Estimates for ideal, clean interfaces

TmTl(110) [Pm$\bar{3}$m] deposited on PtSi(011) [Pnma] was studied in ML-predicted r2SCAN+rVV10, where its work of separation equals 2.46 J/m².
Within ML-predicted r2SCAN+rVV10, VIr$_3$(110) [Pm$\bar{3}$m] deposited on ZnSiAs$_2$(100) [I$\bar{4}$2d] (remark: this method failed a lab check: work of separation) is found to have a work of separation of 3.13 J/m².
Within ML-predicted r2SCAN+rVV10, Pd$_2$Si(0001) [P$\bar{6}$2m] deposited on ScRh$_3$(111) [Pm$\bar{3}$m] is found to have a work of separation of 3.65 J/m².
Within ML-predicted r2SCAN+rVV10, SrRuO$_3$(010) [Pnma] deposited on MnSe(100) [Fm$\bar{3}$m] (remark: this method failed a lab check: work of separation) is found to have a work of separation of 1.98 J/m².
MoGe$_2$(001) [Pnma] deposited on K$_2$O(110) [Fm$\bar{3}$m] was studied in ML-predicted r2SCAN+rVV10 (remark: this method failed a lab check: work of separation), where its work of separation equals 1.38 J/m².
ScPt$_3$(110) [Pm$\bar{3}$m] deposited on PrOCl(001) [P4/nmm] was studied in ML-predicted r2SCAN+rVV10 (remark: this method failed a lab check: work of separation), where its work of separation equals 0.9 J/m².
Within ML-predicted r2SCAN+rVV10, Ba$_2$TiSi$_2$O$_8$(110) [P4bm] deposited on K$_3$Sb(0001) [P6$_3$/mmc] is found to have a work of separation of 1.08 J/m².
Within ML-predicted r2SCAN+rVV10, Ti$_6$O(0001) [P$\bar{3}$1c] deposited on Bi$_2$GeTe$_4$(0001) [R$\bar{3}$m] (remark: this method failed a lab check: work of separation) is found to have a work of separation of 1.88 J/m².
ScB$_2$(11$\bar{2}$0) [P6/mmm] deposited on NiSi(111) [Pnma] was studied in ML-predicted r2SCAN+rVV10, where its work of separation equals 3.9 J/m².
Within ML-predicted r2SCAN+rVV10, VB(111) [Cmcm] deposited on AlInN$_2$(110) [Pmc2$_1$] [wurtzite (10-10)] (remark: this method failed a lab check: work of separation) is found to have a work of separation of 2.64 J/m².
Fm-3m Ca(100) on C2/m Ga4GeO8(20-1) was studied in ML-predicted r2SCAN+rVV10 (remark: this method failed a lab check: work of separation), where its work of separation equals 1.78 J/m².
ZnSnAs$_2$(110) [I$\bar{4}$2d] deposited on CdSnAs$_2$(110) [I$\bar{4}$2d] was studied in ML-predicted r2SCAN+rVV10, where its work of separation equals 1.46 J/m².
Within ML-predicted r2SCAN+rVV10, Fm-3m KF(100) on P-1 Nb2Se9(001) is found to have a work of separation of 0.17 J/m².
Fm-3m Pt(100) on R-3m Bi2Te2Se(0001) was studied in ML-predicted r2SCAN+rVV10 (remark: this method failed a lab check: work of separation), where its work of separation equals 1.62 J/m².
Zr$_2$Ni(101) [I4/mcm] deposited on CrB$_4$(100) [Pnnm] was studied in ML-predicted r2SCAN+rVV10, where its work of separation equals 5.48 J/m².
Within ML-predicted r2SCAN+rVV10, Co$_2$AlSi$_2$(0001) [P$\bar{3}$m1] deposited on CoGa(111) [Pm$\bar{3}$m] is found to have a work of separation of 5.34 J/m².
Pbcn AlTaO4(010) on Pnma ScAlO3(110) was studied in ML-predicted r2SCAN+rVV10, where its work of separation equals 2.35 J/m².
Within ML-predicted r2SCAN+rVV10, AuZn(100) [Pm$\bar{3}$m] deposited on Ho$_2$O$_2$Se(01$\bar{1}$1) [P$\bar{3}$m1] (remark: this method failed a lab check: work of separation) is found to have a work of separation of 1.2 J/m².
CuCl(110) [F$\bar{4}$3m] deposited on Li$_3$P(0001) [P6$_3$/mmc] was studied in ML-predicted r2SCAN+rVV10, where its work of separation equals 0.37 J/m².
Within ML-predicted r2SCAN+rVV10, P213 CoSi(100) on P4/mbm Mo3B2(100) is found to have a work of separation of 4.31 J/m².
ZrB$_2$(11$\bar{2}$0) [P6/mmm] deposited on BaO(100) [Fm$\bar{3}$m] was studied in ML-predicted r2SCAN+rVV10 (remark: this method failed a lab check: work of separation), where its work of separation equals 1.49 J/m².
Within ML-predicted r2SCAN+rVV10, V$_6$Si$_5$(110) [Ibam] deposited on SrMg$_2$Bi$_2$(10$\bar{1}$1) [P$\bar{3}$m1] (remark: this method failed a lab check: work of separation) is found to have a work of separation of 1.46 J/m².
KPrTe$_2$(10$\bar{1}$4) [R$\bar{3}$m] deposited on SrCaGe(100) [Pnma] was studied in ML-predicted r2SCAN+rVV10, where its work of separation equals 0.69 J/m².
Within ML-predicted r2SCAN+rVV10, ZnTe(110) [F$\bar{4}$3m] deposited on CaSnO$_3$(01$\bar{1}$2) [R$\bar{3}$] is found to have a work of separation of 0.52 J/m².
R-3m Ti5Al2C3(0001) on I4/mmm NbGa3(001) was studied in ML-predicted r2SCAN+rVV10, where its work of separation equals 4.14 J/m².
CaSnO$_3$(0001) [R$\bar{3}$] deposited on RuAl$_2$(111) [Fddd] was studied in ML-predicted r2SCAN+rVV10, where its work of separation equals 1.31 J/m².
Nb(110) [Im$\bar{3}$m] deposited on KCl(100) [Fm$\bar{3}$m] was studied in ML-predicted r2SCAN+rVV10 (remark: this method failed a lab check: work of separation), where its work of separation equals 0.37 J/m².
MoSi$_2$(110) [I4/mmm] deposited on Na$_2$S(111) [Fm$\bar{3}$m] was studied in ML-predicted r2SCAN+rVV10 (remark: this method failed a lab check: work of separation), where its work of separation equals 0.76 J/m².
Within ML-predicted r2SCAN+rVV10, TmMg(110) [Pm$\bar{3}$m] deposited on YPt$_2$(100) [Fd$\bar{3}$m] is found to have a work of separation of 3.34 J/m².
Mg$_3$Sb$_2$(01$\bar{1}$1) [P$\bar{3}$m1] deposited on TiO$_2$(101) [P4$_2$/mnm] was studied in ML-predicted r2SCAN+rVV10, where its work of separation equals 0.46 J/m².
Within ML-predicted r2SCAN+rVV10, FePt(100) [P4/mmm] deposited on BaAg$_2$(011) [Imma] is found to have a work of separation of 2 J/m².
Within ML-predicted r2SCAN+rVV10, Ti$_3$AlN(100) [Pm$\bar{3}$m] deposited on CoAl(110) [Pm$\bar{3}$m] is found to have a work of separation of 3.44 J/m².